Machine-learning estimates, not calculations

gallium nitride, (Fe$_{\mathrm{i}}$ + Ga$_{\mathrm{i}}$) complex by estimated hybrid DFT (HSE06) (remark: shallow levels aren't counted) => transition level ε(+2/+1) measured from the VBM 2.13 eV
4H-silicon carbide, (Sn$_{\mathrm{Si}}$ + Ni$_{\mathrm{i}}$) complex by ML-predicted hybrid DFT (HSE06) => E$_{b}$ (energy released on pairing) for neutral pair from neutral constituents 0.13 eV
zirconia [P4$_{2}$/nmc], diffusion of interstitial B, tetragonal, 1+ charge state by ML-predicted hybrid DFT (HSE06) => migration barrier 1.33 eV
monoclinic hafnium oxide, (In$_{\mathrm{Hf}}$ + Co$_{\mathrm{i}}$) complex by ML-estimated hybrid DFT (HSE06) => E$_{b}$ (energy released on pairing) for In$_{\mathrm{Hf}}$ (q = -1) + Co$_{\mathrm{i}}$ (q = +2) ⇌ (In$_{\mathrm{Hf}}$–Co$_{\mathrm{i}}$) (q = +1) 0.78 eV
alpha-quartz silica, (Fe$_{\mathrm{Si}}$ + Re$_{\mathrm{Si}}$) complex by ML-estimated hybrid DFT (HSE06) => E$_{b}$ (energy released on pairing) for Fe$_{\mathrm{Si}}$ (q = -1) + Re$_{\mathrm{Si}}$ (q = 0) ⇌ (Fe$_{\mathrm{Si}}$–Re$_{\mathrm{Si}}$) (q = -1) 0.45 eV
alpha-alumina [R$\bar{3}$c], (Na$_{\mathrm{Al}}$ + V$_{\mathrm{Al}}$) complex by ML-hybrid DFT (HSE06) => E$_{b}$ (energy released on pairing) for n-type limit, E$_{F}$ = E$_{c}$ -1.63 eV
silicon, (Pd$_{\mathrm{Si}}$ + Fe$_{\mathrm{i}}$) complex by surrogate hybrid DFT (HSE06) => E$_{b}$ (energy released on pairing) for neutral pair from neutral constituents 0.98 eV
β-gallium oxide [C2/m], (C$_{\mathrm{O}}$ + O$_{\mathrm{i}}$) complex by ML-estimated hybrid DFT (HSE06) => E$_{b}$ (energy released on pairing) for C$_{\mathrm{O}}$ (q = 0) + O$_{\mathrm{i}}$ (q = -2) ⇌ (C$_{\mathrm{O}}$–O$_{\mathrm{i}}$) (q = -2) 1.03 eV
BN [F-43m], Li on B's site next to interstitial H by ML-estimated hybrid DFT (HSE06) => E$_{b}$ (energy released on pairing) for E$_{F}$ = E$_{v}$ + E$_{g}$/2 3.66 eV
2H-molybdenum disulfide, (Ag$_{\mathrm{Mo}}$ + Mn$_{\mathrm{Mo}}$) complex by ML-estimated hybrid DFT (HSE06) => E$_{b}$ (energy released on pairing) for Ag$_{\mathrm{Mo}}$ (q = 0) + Mn$_{\mathrm{Mo}}$ (q = 0) ⇌ (Ag$_{\mathrm{Mo}}$–Mn$_{\mathrm{Mo}}$) (q = 0) 0.7 eV
aluminum nitride, (Li$_{\mathrm{Al}}$ + Cr$_{\mathrm{i}}$) complex by ML-estimated hybrid DFT (HSE06) (remark: shallow levels aren't counted) => transition level ε(+2/+1) measured down from the CBM 4.66 eV
2H-tungsten diselenide [P6$_{3}$/mmc], (Hf$_{\mathrm{W}}$ + V$_{\mathrm{W}}$) complex by estimated hybrid DFT (HSE06) => E$_{b}$ (energy released on pairing) for neutral pair from neutral constituents 1.15 eV